Estimates only: a machine-learned model predicted what each named method would give, and no value below is a calculation or measurement. Some random noise has been added.

At the surrogate HSE06 level, the pair binding strength (energy by which the neutral pair lies below its separate neutral constituents) for monolayer MoSe2 with In substituting for Mo sitting right next to one Bi atom in place of a host Se atom is 0.7 eV.
[surrogate HSE06] The defect-defect binding energy for AlN containing the P-on-N substitution and an interstitial Na atom as nearest neighbours (remark: all defects neutral) is about 1.1 eV.
With the surrogate HSE06 functional, the pairing energy (isolated neutral defects minus neutral pair, positive if bound) for a single Al interstitial paired with the Cu_i defect at nearest-neighbour distance in rutile SnO2 works out to 0.42 eV.
Modelling the first-neighbour pair formed by the Co interstitial and one Cr atom in an interstitial position in bulk hexagonal BN with surrogate HSE06, one finds that the complex binding energy (sum of the two neutral formation energies minus that of the neutral pair) is 1.9 eV.
Q: What is the surrogate HSE06 binding energy (energy released when two neutral defects form a neutral pair) for a single Li interstitial and interstitial Zn on neighbouring sites in zircon, ZrSiO4? A: about 0.4 eV.
Checked the surrogate HSE06 binding energy (drop in energy from two distant neutral defects to one neutral pair) for the W_Al substitutional defect as a nearest neighbour of the V_O defect in Al2O3 (R-3c) and got 1.5 eV.
The value we adopt for the surrogate HSE06 complex binding energy (sum of the two neutral formation energies minus that of the neutral pair) of substitutional Cu on the Zn site as a nearest neighbour of a vacancy on the Zn sublattice in zinc-blende ZnTe is 0.3 eV.
Estimated association energy (energy released on pairing, with all species neutral) for a defect pair in monolayer MoTe2 with a single Ge atom replacing Te next to Si on the Mo sublattice (surrogate HSE06): about 1.7 eV.
Turning to the Ti interstitial and an interstitial Mn atom side by side in Al2O3 (C2/m), the surrogate HSE06 binding energy (neutral pair relative to its separate neutral parts, positive if bound) amounts to 2.8 eV.
The surrogate HSE06 binding energy (neutral pair relative to its separate neutral parts, positive if bound) for a single Co atom replacing W and an adsorbed Al atom on neighbouring sites in monolayer WS2 is 3.3 eV.
Note that the surrogate HSE06 defect binding energy (pair and separate parts all uncharged, positive means bound) for the first-neighbour pair formed by the S_N substitutional defect and Se at a site normally held by N in β-Si3N4 is about 1.0 eV.
The surrogate HSE06 number for the neutral binding energy (referenced to the two isolated neutral defects, positive if pairing is favoured) of the Au_i defect adjacent to an interstitial Cl atom in GaP is 1.1 eV.
For HfSiO4 (I41/amd) with the N interstitial sitting right next to Nb at a site normally held by Si (remark: all defects neutral), we find the surrogate HSE06 defect-pair binding energy to be 4.9 eV.
Result for the nearest-neighbour pair of the C_O substitutional defect and Nb substituting for La in rhombohedral LaAlO3, surrogate HSE06 level, defect-pair binding energy (all species neutral, positive for attraction): 5.63 eV.
Note that the surrogate HSE06 defect-pair binding energy for one Ti atom adsorbed on the sheet adjacent to one H atom in place of a host S atom in monolayer WS2 (remark: all defects neutral) is about 2.9 eV.
The short answer is that the surrogate HSE06 neutral-pair binding energy (positive when the pair is more stable than its separate neutral parts) for one F atom adsorbed on the sheet next to Ag on the Mo sublattice in monolayer MoSe2 is 1.5 eV.
For the 1NN complex of an extra O atom between lattice sites with one Cl atom in an interstitial position in litharge-type SnO, the neutral binding energy (referenced to the two isolated neutral defects, positive if pairing is favoured) expected from surrogate HSE06 is 0.1 eV.
